Estimates from a network trained on simulations for known or invented materials.

According to ML-DFT-HSE06, cubic AuRh2Te4 (Fd-3m) has a predicted electronic band gap of 0.0 eV.
According to ML-DD-r²SCANH with spin-orbit coupling, AgZn2BTe4 (I-42m) has a predicted electronic band gap of 2.0 eV.
According to ML-DFT-HSE06, monoclinic NaHgInCl6 (C2) has a predicted electronic band gap of 4.1 eV.
According to ML-DFT-HSE06, orthorhombic Ba4BiScC4O15 (Cmmm) has a predicted electronic band gap of 4.4 eV.
At the ML-DFT-HSE06 level, triclinic Na4SrMnSn2Ir2O16 (P-1) shows a predicted electronic band gap of 1.3 eV.
At the ML-DFT-HSE06 level, Zr2VO5 (Cc) shows a predicted electronic band gap of 2.3 eV.
According to ML-DFT-HSE06, orthorhombic Cs2EuBr4 (Pbam) has a predicted electronic band gap of 3.1 eV.
According to ML-DFT-HSE06, monoclinic Rb3Bi2ScS6 (C2/m) has a predicted electronic band gap of 2.7 eV.
According to ML-DFT-HSE06, C7H5Nb3O6 (Pnma) has a predicted electronic band gap of 2.1 eV.
At the ML-DFT-HSE06 level, hexagonal Zn3Ni3PtO8 (P6322) shows a predicted electronic band gap of 3.3 eV.
At the ML-HSEsol level, tetragonal CdAl2SnP4 (I-42m) shows a predicted electronic band gap of 2.1 eV.
At the ML-DFT-HSE06 level, triclinic Tm(SeO4)(OH) (P-1) (remark: 4f levels left out) shows a predicted electronic band gap of 5.9 eV.
According to ML-DFT-HSE06, rhombohedral Cr3Mo2W5O30 (R3m) has a predicted electronic band gap of 2.9 eV.
At the ML-DFT-HSE06 level, monoclinic Ge2VN4 (C2/m) shows a predicted electronic band gap of 1.8 eV.
At the ML-DFT-HSE06 level, triclinic NaGdGe28Te6S24 (P1) shows a predicted electronic band gap of 1.5 eV.
At the ML-DFT-HSE06 level, triclinic InZrGaS5 (P-1) shows a predicted electronic band gap of 1.9 eV.
According to ML-DFT-HSE06, monoclinic RbLiPbO3 (C2/m) has a predicted electronic band gap of 2.8 eV.
At the ML-DFT-HSE06 level, CdZn3CrON4 (P1) shows a predicted electronic band gap of 2.0 eV.
According to ML-HSE06+D3, orthorhombic AgSbO2 (Pnma) has a predicted electronic band gap of 2.6 eV.
At the ML-evGW0 level, CsZnO (Immm) shows a predicted electronic band gap of 2.8 eV.
At the ML-DFT-HSE06 level, orthorhombic Sr3NbAs3O (Pnma) shows a predicted electronic band gap of 1.8 eV.
According to ML-HSE06 with spin-orbit coupling, In8SbP7 (F-43m) has a predicted electronic band gap of 0.8 eV.
According to ML-DFT-HSE06, Ba(AsF6)(BF4) (Pnma) has a predicted electronic band gap of 8.2 eV.
At the ML-DFT-HSE06 level, orthorhombic CuMn2Cr2VS8 (Imm2) shows a predicted electronic band gap of 0.0 eV.